Rough figures, taken from calculations and perturbed at random

Ar atom at an interstitial site with charge 0 in BN (space group F-43m) (zinc-blende) was studied in approximate r2SCAN, where its migration barrier (in all three dimensions) equals 1.3 eV.
Within approximate r2SCAN, Zn on Cd moving with a neighbouring V_Cd carrying total charge -2 in zinc-blende CdTe is found to have a rate-limiting migration barrier (in all three dimensions) of 1.17 eV.
F_int carrying total charge -1 in La2O3 (hexagonal) was studied in approximate r2SCAN, where its kinetic barrier to long-range diffusion (within the (0 0 1) plane) equals 1.51 eV.
He(i), q = 0 in rhombohedral LaAlO3 was studied in approximate r2SCAN, where its kinetic barrier to long-range diffusion (in all three dimensions) equals 0.38 eV.
Co in interstitial configuration with charge 0 in MgO (space group Fm-3m) (rock-salt, unpaired electrons: 1) was studied in approximate r2SCAN, where its energy barrier for diffusion (excluding formation) (in all three dimensions) equals 0.2 eV.
Within approximate HSE06, mobile interstitial P in charge state +5 in rhombohedral YOF (remark: r2SCAN's barrier changed by -0.77 eV from the smaller supercell to the larger, so it may not be converged in the cell's size; In r2SCAN another form that isn't compact lies up to 0.1 eV below the one that the barrier counts from; In r2SCAN the search met a form with two or more host atoms on other elements' sites, 4.0 eV under the path's top; The r2SCAN search in 96 sites also met a path whose top is at only about 1.8 eV; The lowest form's or the saddle's largest moves, in the smaller cell and then in HSE06, add up to over 0.8 Å, so HSE06's value is less sure) is found to have a hopping barrier for long-range diffusion (within the (0 0 1) plane) of 2.27 eV.
Within approximate HSE06, vacancy-mediated N diffusion in HfO2 (space group Pca21) (polar orthorhombic, on O's site, paired with a vacancy of O, charge +1) is found to have an energy barrier for diffusion (excluding formation) (along [0 0 1]) of 1.14 eV.
Ru in interstitial configuration, q = 0 in bulk 2H-WSe2 (unpaired electrons: 2) was studied in approximate HSE06, where its migration enthalpy (within the (0 0 1) plane) equals 1.06 eV.
S_int [+2] in garnet Y3Al5O12 was studied in approximate r2SCAN, where its long-range migration barrier (in all three dimensions) equals 1.21 eV.
Within approximate r2SCAN, the interstitial C atom, q = 0 in zinc-blende ZnTe is found to have a migration barrier (in all three dimensions) of 0.75 eV.
Br atom at an interstitial site [+1] in zinc-blende GaAs was studied in approximate HSE06, where its rate-limiting migration barrier (in all three dimensions) equals 1.4 eV.
Within approximate r2SCAN, interstitial Sn [+2] in SiO2 (space group P3221) (α-quartz) (remark: The lowest form's or the saddle's largest moves, in the smaller cell and then in HSE06, add up to over 0.8 Å, so HSE06's value is less sure) is found to have a migration enthalpy (along [0 0 1]) of 0.08 eV.
Zn_Ni–V_Ni pair in NiSi2 (space group Fm-3m) (fluorite-type) was studied in approximate r2SCAN (remark: In r2SCAN the search met a form with two or more host atoms on other elements' sites, 3.2 eV under the path's top), where its activation energy for migration (in all three dimensions) equals 3.63 eV.